A fitted model's guesses for materials that may not exist (not calculations)

[ML-r2SCAN+U] tetragonal rubidium nickel oxide (Rb2NiO2) (I4/mmm), (101) slab, from the bulk band edges: electron affinity = 0.83 eV
[ML-hybrid DFT (HSE06)] orthorhombic potassium sodium gallium phosphide (K2NaGaP2) (Ibam), (010) slab, from the bulk band edges: electron affinity = 0.25 eV
[ML-hybrid DFT (HSE06)] NbN2 (Pbca), (010) surface, from the bulk band edges: electron affinity = 4.43 eV
[ML-hybrid DFT (HSE06)] monoclinic lithium barium niobium nitride (Li3Ba2NbN4) (C2/c), (130) slab, from the bulk band edges: electron affinity = -0.62 eV
[ML-hybrid DFT (HSE06)] monoclinic BPr2MoO6 (P2_1/c), (010) slab, from the bulk band edges (remark: 4f levels left out): electron affinity = 1.75 eV
[ML-DFT (r2SCAN)] CuGa3P2Se2 (P-4m2), (114) surface, from the bulk band edges: electron affinity = 4.08 eV
[ML-r2SCAN+U] monoclinic GdV(PO4)2 (C2), (101) slab, from the bulk band edges: electron affinity = 4.61 eV
[ML-r2SCAN+U] orthorhombic BiCrO3 (bismuth chromite) (Pnma), (121) slab, from the bulk band edges: electron affinity = 2.97 eV
[ML-hybrid DFT (HSE06)] monoclinic CsBiSiS4 (P2_1/c), (010) slab, from the bulk band edges: electron affinity = 3.45 eV
[ML-DFT (r2SCAN)] Ag5Sc5O13 (P1), (211) surface, from the bulk band edges: electron affinity = 5.21 eV
[ML-DFT (r2SCAN)] monoclinic Ta2O5 (tantalum(V) oxide) (C2), (001) slab, from the bulk band edges: electron affinity = 6.10 eV
[ML-DFT (r2SCAN)] monoclinic Mg2Sc2O2S3 (C2/m), (010) slab, from the bulk band edges: electron affinity = 3.15 eV
[ML-DFT (r2SCAN)] cubic copper magnesium oxide (Cu2MgO4) (Fd-3m), (111) slab, from the bulk band edges: electron affinity = 4.70 eV
[ML-DFT (r2SCAN)] monoclinic beryllium chromium sulfide (BeCr2S4) (C2/m), (51-2) slab, from the bulk band edges: electron affinity = 4.75 eV
[ML-DFT (r2SCAN)] monoclinic Cu2CdSiSe2Te2 (C2), (001) slab, from the bulk band edges: electron affinity = 4.04 eV
[ML-hybrid DFT (HSE06)] NbOF3 (P-1), (001) surface, from the bulk band edges: electron affinity = 5.40 eV
[ML-hybrid DFT (HSE06)] orthorhombic rubidium potassium palladium sulfide (RbKPdS2) (Imm2), (110) slab, from the bulk band edges: electron affinity = 1.92 eV
[ML-hybrid DFT (HSE06)] monoclinic Rb2S3 (rubidium trisulfide) (P2_1/m), (001) slab, from the bulk band edges: electron affinity = 1.60 eV
[ML-r2SCAN+rVV10] tetragonal Ca4ScAsS4 (I4/mmm), (110) slab, from the bulk band edges: electron affinity = 2.92 eV
[ML-DFT (r2SCAN)] monoclinic cesium strontium niobium oxide (Cs2SrNb2O7) (C2/m), (20-1) slab, from the bulk band edges: electron affinity = 1.11 eV
[ML-r2SCAN+rVV10] monoclinic actinium telluride (Ac2Te3) (C2/m), (100) slab, from the bulk band edges: electron affinity = 3.85 eV
[ML-DFT (r2SCAN)] GdBiO3 (Cm), (312) surface, from the bulk band edges: electron affinity = 1.99 eV
[ML-DFT (r2SCAN)] Mg3O2Se (P4/mmm), (001) surface, from the bulk band edges: electron affinity = 2.46 eV
[ML-hybrid DFT (HSE06)] orthorhombic NaNH2 (sodamide) (Fddd), (001) slab, from the bulk band edges: electron affinity = 1.90 eV
[ML-hybrid DFT (HSE06)] monoclinic yttrium aluminum telluride (YAlTe3) (C2/c), (11-1) slab, from the bulk band edges: electron affinity = 4.17 eV
[ML-hybrid DFT (HSE06)] MnH16C8O2Br2 (P-1), (-111) surface, from the bulk band edges: electron affinity = 1.08 eV
[ML-r2SCAN+rVV10] Y2S3 (Pnma), (100) surface, from the bulk band edges: electron affinity = 5.02 eV
[ML-DFT (r2SCAN)] ZnP4 (P-1), (22-1) surface, from the bulk band edges: electron affinity = 4.33 eV
[ML-hybrid DFT (HSE06)] rhombohedral copper zirconium nitride (CuZr2N3) (R3m), (0001) slab, from the bulk band edges: electron affinity = 2.92 eV
[ML-r2SCAN+U] cubic praseodymium iridium oxide (PrIrO3) (Pm-3m), (210) slab, from the bulk band edges (remark: 4f levels left out): electron affinity = 3.13 eV
[ML-hybrid DFT (HSE06)] Cu2(OH)3Cl (P21/m), (10-1) surface, from the bulk band edges: electron affinity = 3.78 eV
[ML-r2SCAN+U] monoclinic Ni2TeP4SeO16 (P2_1/m), (100) slab, from the bulk band edges: electron affinity = 4.51 eV